Estimates, from a fitted model

ML-estimated thermal conductivity κ [W/(m K)]:
Hg0.61Mg0.39Te = 0.78
GeBi4Se7 = 0.77
Tl9P5O15 = 1.43
VCdP (space group F-43m) = 4.57
Ba0.6Sr0.4F2 = 3.35
TbIn2IO1.6S2.4 (space group P4/mmm) = 1.36
Zn3Zr2S7 = 1.58
CsPO2 = 1.53
CaSn2Au = 20.3
Mg0.2Cd0.8S = 4.75
PrSbSe2S = 0.86
TlS2Sb2 = 0.81
Mg2Ge0.9Si0.1 = 4.26
Cd0.8Be0.2Te = 1.76
Y2Ge4O11 = 6.1
Sn2S2.1O0.9 = 1.47